Crystal & Space group & System & Method & Surface energy [J/m²] \\
\hline
KPrSnSe$_{3}$ (01$\bar{1}$2) surface & P3m1, trigonal & - & ML-r2SCAN+rVV10 & 0.4 \\
YGa (010) surface & Cmcm, orthorhombic & - & ML-r2SCAN & 0.8 \\
Ca$_{8}$TaIn$_{3}$Si$_{2}$ (107) surface & Immm, orthorhombic & - & ML-r2SCAN & 0.7 \\
Lu$_{2}$ZnSe$_{4}$ (201) surface & Pnma, orthorhombic & - & ML-r2SCAN & 0.6 \\
Zr$_{37}$N$_{38}$ (01$\bar{1}$2) surface & R$\bar{3}$, rhombohedral & - & ML-r2SCAN & 1.6 \\
Mn2Au3Si & P21 & (10-1) surface & ML-r2SCAN & 1.0 \\
Fr$_{48}$Al$_{7}$GaSb$_{24}$ (112) surface & I$\bar{4}$m2, tetragonal & - & ML-r2SCAN & 0.2 \\
Mg6PdIn3 & P21/m & (100) surface & ML-r2SCAN+rVV10 & 0.8 \\